Estimates, from a fitted model

Columns: ML-estimated Debye temperature [kelvins]; ML-estimated volume per atom [Å^3]; ML-estimated highest phonon frequency [cm-1]
CIr6Ta6 | 301 15.0 420
Li0.3TaS1.2O0.8 | 292 15.5 650
Y10Ir2.65Cd1.35 | 223 27 180
LiPt2Sr | 223 19.2 350
TiZn | 382 15.6 260
SrGa0.09Al0.91Si (P-6m2) | 311 25 430
Cu0.74CdIn2.26Se4 | 194 27 220
Ni3Pb14 | 129 26 150
Mo0.99Zr0.01B2 | 764 8.5 880
PrSb12Tl4 | 155 30 170
Co2LaOs | 195 16.6 260
ditungsten nitride (W2N) | 405 11.9 560
AlErGe | 337 19.8 320
Cd2FeTe2 | 161 27 210
As4HgIn4Se (R3m) | 210 28 230
Fe2NbP2 (P4/nmm) | 522 12.5 510
NaPt2Ti | 228 16.6 290
GaNiSe | 277 16.7 290
CaH8C7O9 | 332 10.1 3100
Ta1.1Ti1.9Al0.77C2 (P63/mmc) | 581 12.6 680
As2Zr3 | 315 19.7 290
Sr2AsHO5 | 364 13.8 2000
CaGe2O8Sr3 | 418 14.8 820
ZrNi2B2As | 484 11.5 630